Properties predicted by machine learning for real and hypothetical materials (not simulated directly).

| Formula | Symmetry | System | Method | Remark | Result |
|---|---|---|---|---|---|
| Mg2Er on a 4H-SiC(000-1) substrate | - | - | ML-r2SCAN | - | interface energy 1.0 J/m² |
| C4H10ClNO3 | P21 | neutral vacant O site, O-rich | ML-r2SCAN+rVV10 | - | formation energy 2.6 eV |
| MgPt on a-ZrO2 | - | - | ML-r2SCAN | a learned potential made the glass; this method failed a lab check | effective work function 3.9 eV |
| Co(0001) on a TiO2(001) (brookite structure) substrate | - | - | ML-r2SCAN+rVV10 with HSE06 band edges | - | electron barrier 0.6 eV |
| film of orthorhombic Ba2ZnSb2(010) on orthorhombic SrBi2Ta2O9(100) | - | - | ML-r2SCAN+rVV10 with HSE06 band edges | - | valence offset (film less substrate) 3.2 eV |
| Ga2Sn5Ir6 | P-62m | Ga/Ir site exchange, charge: 0 | ML-r2SCAN | - | energy to exchange two nearby atoms 1.6 eV |
| Hf5Te6 | P-3m1 | neutral vacant Te site, Te-rich | ML-r2SCAN+rVV10 | - | formation energy 3.4 eV |
| Al2GaY8 | C2/m | - | ML-r2SCAN | - | bulk modulus 51 GPa |